ML estimates for known or invented materials (not simulated directly):

| compound | theory | remark | predicted Tauc optical gap [eV] |
|---|---|---|---|
| amorphous 71.8ZrO2·28.2Nb2O5 | ML-r2SCAN with HSE06's shift | a learned potential made the glass; this method failed a lab check | 4.33 |